Properties predicted by machine learning for real and hypothetical materials (not calculations):

1. intermetallic Al₁₀Ir₆Pd₃W₄ (Cm, no. 8): ML-r²SCAN Im(ε) at 633 nm 21.2